Al13.4Si9.2Y8.4Sc7.3O61.8 glass by an ML model of a learned potential => density 3.5 g/cm³
amorphous Si73Y19Mn8 oxide by an ML model of a learned potential => density 2.8 g/cm³
GeAsS glass (atomic ratio Ge:As:S = 16:13:71) by an ML model of a learned potential => density 2.5 g/cm³
Te–Y–Al–La–O–N glass (18.4 at.% Te, 11.9 at.% Y, 6.1 at.% Al, 1.9 at.% La, 51.8 at.% O and 9.9 at.% N) by an ML model of a learned potential => density 4.8 g/cm³
amorphous Si80Mg13Sr7 oxide by an ML model of a learned potential => density 2.4 g/cm³
amorphous As44Ga8Si4Se37Te7 by an ML model of a learned potential => density 4.4 g/cm³
La19.2Al10.7Ti5.7Si2.7O61.7 glass by an ML model of a learned potential => density 4.9 g/cm³
Zn–Al–O–N glass (41 at.% Zn, 9.6 at.% Al, 37.6 at.% O and 11.9 at.% N) by an ML model of a learned potential => density 4.0 g/cm³
GeAsTe glass (atomic ratio Ge:As:Te = 13:23:64) by an ML model of a learned potential => density 5.3 g/cm³
amorphous Si39Se61 by an ML model of a learned potential => density 3.0 g/cm³
amorphous Ga17Te41Se42 by an ML model of a learned potential => density 5.1 g/cm³
glassy As12Ga5S83 by an ML model of a learned potential => density 2.4 g/cm³